Estimates for ideal, clean interfaces

* HoRh (100) (Pm3̄m)/Cu₃Sn (001) (Pmmn) interface: ML-estimated r2SCAN+rVV10 interface separation energy 3.18 J/m2